Properties predicted by machine learning for real and hypothetical materials:

We ran ML-DFT-r2SCAN on Co4Ni16Pt25 in P4332 and found that its E_form is -0.11 eV atom⁻¹.
When TiO2–ZrO2 glass (59 mol% TiO2, 41 mol% ZrO2) is calculated with ML-DFT-r2SCAN (remark: a learned potential made the glass), the ε_s is 27.7.